# Properties predicted by machine learning for possibly hypothetical materials (not first-principles results)

ML-r2SCAN+rVV10 run on S-terminated Ti2SC(0001)–Ti(0001) interface (remark: this method failed a lab check) finished: work of separation = 4.0 J/m²